Machine-learning estimates for real and hypothetical materials.

ML-HSE06 + SOC run on Al0.875Ga0.125As0.1875P0.8125/InxGa1−xP (x = 0.125) heterostructure, strained to Al0.125Ga0.875P (001) (remark: this method failed a lab check) finished: conduction band offset (In0.125Ga0.875P relative to Al0.875Ga0.125As0.1875P0.8125) = 0.48 eV
ML-HSE06 + SOC run on Hg0.625Zn0.375Se/In0.125Al0.875As on GaSb(110) (remark: this method failed a lab check) finished: conduction band offset (In0.125Al0.875As relative to Hg0.625Zn0.375Se) = 1.13 eV